Surrogate-model predictions

At the ML-estimated HSE06 level, the nearest-neighbour configuration of the K_Hf substitutional defect and Zr substituting for Hf in monoclinic HfO2 [P21/c] (remark: shallow levels aren't counted) shows a transition level for +1/0 relative to the VBM of 0.91 eV. According to ML-estimated r2SCAN, the W interstitial carrying total charge +1 in ZrO2 (monoclinic) has a migration energy of 3 eV. According to ML-HSE06, the Ag-on-Mg substitution immediately neighbouring a single F atom replacing O in rock-salt MgO has a fixed-charge binding energy (q = 0) of 0.83 eV. At the estimated HSE06 level, interstitial Cr with substitutional S on the C site as its nearest neighbour in diamond (remark: shallow levels aren't counted) shows an energy of the +2/+1 transition above the valence band top of 1.76 eV.